Approximate values from a learned model for known or invented materials (not simulated directly):

ordered Hf2.5Zr0.5N2 (C2/m) by ML-DFT (r2SCAN) => resistivity ρ at 300 K 55 μΩ-cm
Sc4GeTe3 (P63/mmc) by ML-DFT (r2SCAN) => resistivity ρ at 300 K 41.8 μΩ-cm
erbium scandium selenide (Er2Sc3Se5) (R-3m) by ML-DFT (r2SCAN) => resistivity ρ at 300 K 58 μΩ-cm
strontium zinc silicide (Sr4Zn3Si5) (P63/mmc) by ML-DFT (r2SCAN) => resistivity ρ at 300 K 54 μΩ-cm
intermetallic Mg3In5 (Cmcm) by ML-DFT (r2SCAN) => resistivity ρ at 300 K 14.7 μΩ-cm
SrLaC4 (I41/amd) by ML-DFT (r2SCAN) => resistivity ρ at 300 K 24.9 μΩ-cm
intermetallic Zr8Co3Au (C222) by ML-PBEsol+SOC => resistivity ρ at 300 K 173 μΩ-cm
ZrPd2Si2 (I4/mmm) by ML-DFT (r2SCAN) => resistivity ρ at 300 K 15.2 μΩ-cm